Estimates, from a fitted model

For each compound: ML-estimated energy gap [eV]; ML-estimated average volume per atom [Å³]; ML-estimated heat of formation [eV atom⁻¹]
RbGa3Mo4Se7S6: 1.4 24 -0.8
AlOBr0.86I0.14: 5.3 21 -2.5
Rb6Hf2PdBr4Cl14: 2.1 30 -1.9
Bi5Cu2Se10Tl3: 0.41 27 -0.34
Sn0.86V0.14S2 (P-3m1): 1.6 22 -0.55
Ir0.5Os0.5GaO4: 0.79 10.5 -1.5
Se0.96S0.04: 1.9 28 0.03
NaGaSi1.9Ge0.1O6: 6.8 10.5 -2.8